Compound & Space group & Method & Specific surface energy [J/m^2] \\
\hline
LaPuO₃(10-11) slab & P6₃/mcm & ML-DFT-r2SCAN & 0.97 \\